# Neural-network predictions for materials that may not exist (not calculations)

orthorhombic SnBa2 in Pnma, Pm(Ba), in the growth that favours it most by ML-r2SCAN with HSE06 band edges (remark: further charges may be stable) -> midgap formation energy -0.08 eV
tetragonal BiSnRh5 in I4/mmm by ML-DFT (r2SCAN) -> shear modulus μ 67 GPa
Bi(0001)/YAlO3(100) by ML-r2SCAN+rVV10 (remark: this method failed a lab check) -> work of separation 0.42 J/m^2
rhombohedral Sc8Te4Se3S in R-3m by ML-DFT (r2SCAN) -> bulk modulus 76 GPa
monoclinic AlCa2LiGe3C4N14 in Cm by ML-hybrid DFT (HSE06) -> estimated energy band gap 4.17 eV
(001) tetragonal Bi4Lu2O8Te surface in P4_2/mcm by ML-r2SCAN+rVV10 -> VBM depth below vacuum 5.16 eV
non-crystalline As24S64W12 by ML-r2SCAN+rVV10 (remark: a learned potential made the glass) -> tensile modulus 18.2 GPa
orthorhombic ZrLi2Se2S in Immm, Co(Li) by ML-r2SCAN+rVV10 with HSE06 band edges (remark: further charges may be stable) -> (0/-1) CTL above the VBM 1.45 eV
InP(110) contacted by Zr3Si2 by ML-DFT (r2SCAN) -> interfacial energy γ 0.03 J/m^2
orthorhombic SnOsLaH in Pnma by ML-DFT (r2SCAN) -> bulk modulus 95 GPa
amorphous Ga46Sn27Zn17Al10 oxide by ML-r2SCAN+rVV10 (remark: a learned potential made the glass) -> mass density 5.58 g/cm³
Mo3Ti on amorphous HfO2 by ML-DFT (r2SCAN) (remark: a learned potential made the glass; this method failed a lab check) -> effective work function 3.78 eV
RbF(100)/orthorhombic CsPbBr3(010) heterostructure by ML-r2SCAN+rVV10 with HSE06 band edges -> ΔE_v (RbF relative to CsPbBr3) -3.42 eV
cubic ZnRuCa2 in Fm-3m by ML-DFT (r2SCAN) -> formation enthalpy 0.02 eV atom⁻¹
LaTc deposited on a-Al2O3, interfacial oxygen 7 nm⁻² by ML-DFT (r2SCAN) (remark: a learned potential made the glass; this method failed a lab check) -> effective work function 3.19 eV
Nb2O5(111)/trigonal La2O3(01-11) heterostructure by ML-r2SCAN+rVV10 with HSE06 band edges -> ΔE_v (Nb2O5 relative to La2O3) -0.86 eV